Crystal  Symmetry  Case  Functional  Remark  Valence band maximum below the vacuum level [eV]
Nb4Al3FeO16(2 1 -1)  P2/c, No. 13  from the bulk band edges  ML-HSE06  -  8.6
GdMn2O4(1 0 0)  Pbcm, No. 57  from the bulk band edges  ML-r2SCAN+U  -  4.1
MnAs4O7(1 1 -2)  P1, No. 1  from the bulk band edges  ML-r2SCAN  -  5.5
calcium magnesium tungstate(1 0 1)  I4/m, No. 87  from the bulk band edges  ML-r2SCAN  -  4.9
Cu2ZnSiTe4  I-42m  (001) surface, from the bulk band edges  ML-HSE06  -  4.8
RhSbF6(11-20)  R-3, No. 148  from the bulk band edges  ML-r2SCAN  -  7.0
KH2AsO2(1 0 0)  C2/c, No. 15  from the bulk band edges  ML-HSE06  -  5.8
Hg4SiS6  Cc  (021) surface, from the bulk band edges  ML-r2SCAN+rVV10  -  6.1
AgBiO2  R-3m  (10-14) surface, from the bulk band edges  ML-HSE06  -  5.1
SrMgS2  R-3m  (0001) surface, from the bulk band edges  ML-HSE06  -  5.7
PbTaO2N(11-21)  P3_1, No. 144  from the bulk band edges  ML-HSE06  -  6.3
NiAgGaF6(11-20)  P312, No. 149  from the bulk band edges  ML-HSE06  -  8.0
sodium plumbite(0 1 0)  P-1, No. 2  from the bulk band edges  ML-HSE06  -  4.6
ordered Na0.5Li1.5Ga2FeAgO6(1 -1 0)  P1, No. 1  from the bulk band edges  ML-HSE06  -  6.1
Ba2YAsO6  Fm-3m  (111) surface, from the bulk band edges  ML-r2SCAN  -  3.2
NaZnAlS3(0 1 0)  Cc, No. 9  from the bulk band edges  ML-r2SCAN  -  6.2
Ba3Al3As5  R-3c  (12-32) surface, from the bulk band edges  ML-HSE06  -  4.2
Ba2Sr3Nb5O15F5  P-1  (01-1) surface, from the bulk band edges  ML-HSE06  -  7.5
SrHfV2O8(10-12)  P-3m1, No. 164  from the bulk band edges  ML-r2SCAN  -  7.8
Rb2Zn3Ga2HgTe7(0 1 -1)  P-1, No. 2  from the bulk band edges  ML-HSE06  -  4.8
ZnAl2P2S(1 1 0)  Pca2_1, No. 29  from the bulk band edges  ML-r2SCAN+rVV10  -  6.0
SrHgBr4  I41/a  (114) surface, from the bulk band edges  ML-HSE06  -  7.5
niobium(V) oxynitride(1 1 0)  C2/m, No. 12  from the bulk band edges  ML-HSE06  -  7.2
DyYP8(0 0 1)  C2/m, No. 12  from the bulk band edges  ML-r2SCAN  4f levels left out  4.4